A fitted model's guesses for materials that may not exist (not simulated directly).

Cs3KNa2P2 [P3m1] by ML-r2SCAN+rVV10 -> hole density of states mass 6.4 m_e